Neural-network predictions (not first-principles results)

ML-r2SCAN with HSE06 band edges run on Si(001)–ScNi interface, with segregated Ir (remark: this method failed a lab check) finished: electron injection barrier = 0.26 eV